Approximate values from a learned model for possibly hypothetical materials

Q: What does ML-r²SCAN+rVV10 with HSE06 band edges give for SnO monolayer/NiAl(110) (remark: this method failed a lab check)?
A: The electron Schottky barrier is 1.4 eV.

Task: estimate the ML-r²SCAN+rVV10 with HSE06 band edges result for α-In2Se3 monolayer (octahedral In down)/Os(0001) (remark: this method failed a lab check).
Answer: electron Schottky barrier -0.2 eV

Task: estimate the ML-r²SCAN+rVV10 with HSE06 band edges result for monolayer SnSe on V(110) (remark: this method failed a lab check).
Answer: electron Schottky barrier 0.7 eV

Task: estimate the ML-r²SCAN+rVV10 with HSE06 band edges result for Bi2Se3 monolayer/Os(10-10) (remark: this method failed a lab check).
Answer: electron Schottky barrier -0.4 eV

Q: What does ML-r²SCAN+rVV10 with HSE06 band edges give for SnO monolayer/As(0001) (remark: this method failed a lab check)?
A: The electron Schottky barrier is 2.0 eV.

Task: estimate the ML-r²SCAN+rVV10 with HSE06 band edges result for PtTe2 monolayer/NbN(100) (remark: this method failed a lab check).
Answer: electron Schottky barrier 0.6 eV

Task: estimate the ML-r²SCAN+rVV10 with HSE06 band edges result for PtTe2 monolayer/Zr(0001) (remark: this method failed a lab check).
Answer: electron Schottky barrier 1.0 eV

Q: What does ML-r²SCAN+rVV10 with HSE06 band edges give for PtSe2 monolayer/Au(111) (remark: this method failed a lab check)?
A: The electron Schottky barrier is 0.8 eV.

Task: estimate the ML-r²SCAN+rVV10 with HSE06 band edges result for MoTe2 monolayer/Ta(100) (remark: this method failed a lab check).
Answer: electron Schottky barrier 0.7 eV

Task: estimate the ML-r²SCAN+rVV10 with HSE06 band edges result for monolayer ZrSe2 on Ag(110) (remark: this method failed a lab check).
Answer: electron Schottky barrier 0.2 eV

Task: estimate the ML-r²SCAN+rVV10 with HSE06 band edges result for HfSe2 monolayer/Ga(010) (remark: this method failed a lab check).
Answer: electron Schottky barrier 0.2 eV

Task: estimate the ML-r²SCAN+rVV10 with HSE06 band edges result for HfS2 monolayer/Sb(0001) (remark: this method failed a lab check).
Answer: electron Schottky barrier 0.2 eV